Formula; Space group; Theory; Absorption of a small sphere in water (400 to 700 nm) [μm²/μm³]
tetragonal Pr-Al-Ag-Pt compound PrAlAg2Pt7; I4/mmm, No. 139; ML-DFT-r2SCAN; 13.2
tetragonal Hf-Zr-La compound Hf3ZrLa12; P4/mmm, No. 123; ML-DFT-r2SCAN; 14.0
monoclinic Mg-Pd-Al compound Mg5Pd2Al5; C2/m, No. 12; ML-DFT-r2SCAN; 11.6
monoclinic Cu-Pt-Zn compound Cu5Pt5Zn2; Cm, No. 8; ML-DFT-r2SCAN; 17.5
cubic Y-Co-Ag compound Y4CoAg; F-43m, No. 216; ML-DFT-r2SCAN; 16.5
rhombohedral Sr-Mg-In compound Sr5Mg4In; R3m, No. 160; ML-DFT-r2SCAN; 34.5
orthorhombic Ca3Zr3Ga5SiGe4; Fmm2, No. 42; ML-DFT-r2SCAN; 11.8
tetragonal Pt5WN (platinum tungsten nitride); P4/mmm, No. 123; ML-DFT-r2SCAN; 9.02
MgYZn2; P4/mmm; ML-DFT-r2SCAN; 15.2
orthorhombic La6Al9Ni12Ge10 (lanthanum aluminum nickel germanide); Pmm2, No. 25; ML-DFT-r2SCAN; 14.6
tetragonal Ni-Pt-Mo compound NiPtMo2; P4/mmm, No. 123; ML-DFT-r2SCAN; 9.0
monoclinic Mg-Sc-In compound Mg3ScIn4; C2/m, No. 12; ML-DFT-r2SCAN; 10.0
BaCa3Pd; Pmn21; ML-r2SCAN+rVV10; 55.7
Ba2RhBi6; P-3m1; ML-r2SCAN+rVV10; 17.2
tetragonal La-V-Mg compound LaV2Mg2; I4/mmm, No. 139; ML-DFT-r2SCAN; 14.9
tetragonal Ca3MgZn9Ag2Pd2; P4/mbm, No. 127; ML-DFT-r2SCAN; 22.9
cubic V6OSn; Pm-3, No. 200; ML-DFT-r2SCAN; 10.9
trigonal Sr15Al46NiPd12Au5; P-3m1, No. 164; ML-DFT-r2SCAN; 15.8
orthorhombic LaPdP2 (lanthanum palladium phosphide); Cmcm, No. 63; ML-DFT-r2SCAN; 17.2
rhombohedral BaB2Ag4Al; R-3m, No. 166; ML-DFT-r2SCAN; 23.5
cubic Y6Ga2CN; Fm-3m, No. 225; ML-DFT-r2SCAN; 13.5
CsCu2LaAu; P4/mmm; ML-DFT-r2SCAN; 25.4
orthorhombic Ac8Ir2Se3S; Cmcm, No. 63; ML-r2SCAN+rVV10; 19.4
tetragonal Au2TaO (gold tantalum oxide); P4mm, No. 99; ML-DFT-r2SCAN; 20.9
tetragonal Ce2MnAlC (cerium manganese aluminum carbide); P4/mmm, No. 123; ML-DFT-r2SCAN; 18.0
orthorhombic La2Nb4In4SiB; Pmm2, No. 25; ML-DFT-r2SCAN; 13.4
ScBSb; F-43m; ML-DFT-r2SCAN; 12.7
orthorhombic Y-Ga-In compound YGa2In3; Pmc2_1, No. 26; ML-DFT-r2SCAN; 8.54
triclinic ScNi2Si (scandium nickel silicide); P-1, No. 2; ML-DFT-r2SCAN; 16.2
rhombohedral Hf2ZrN (hafnium zirconium nitride); R-3m, No. 166; ML-DFT-r2SCAN; 15.7
monoclinic Hf4C3 (hafnium carbide); C2/m, No. 12; ML-DFT-r2SCAN; 14.6
cubic Pt-Zn-Sn compound PtZnSn; F-43m, No. 216; ML-DFT-r2SCAN; 30.8